CaInPt4 [#216]
functional: ML-r2SCAN meta-GGA
reflectance (dip in reflectance): 55 %